Estimates, from a fitted model

# ML-estimated band gap [electron volts]; ML-estimated dielectric constant; ML-estimated highest Raman-active frequency [cm^-1]; ML-estimated modulus of compression [gigapascals]
Au2Ag2Bi2S3Cl8: 1.85 15 390 27.2
Hg3Bi2Se2Cl8 (C2/m): 3.07 22 288 24.7
Os₀.₉₉Ir₀.₀₁SbS: 1.05 23 423 151
K₂ZnSb₀.₉P₀.₁S₄H: 2.81 9 1072 19.3
LiYSiS₄: 3.62 11 560 47.0
EuV2SbO8: 2.12 16 879 126
Bi₀.₆La₀.₄O₂: 2.34 16 605 113
Tb₁.₈₆Ti₀.₁₄O₂.₂₈N₀.₆₆ (Imma): 2.84 19 746 150
KRbSnSe₃: 2.17 8 259 14.3
Te0.4S0.6: 1.69 17 354 15.8
Na₂SbF₅: 5.41 6.7 514 26.4
Ag₀.₉₉K₀.₀₁MgVO₄: 2.73 10 879 96
I0.2Br1.8O5: 3.28 9 923 20.4
ZnSc₂S₂.₉Se₁.₁: 1.86 14 362 79
Sr₁.₈ErNbSn₀.₂Te₆: 0.47 24 212 38.5
KMg2Nb3O10 (P21/m): 3.73 26 943 93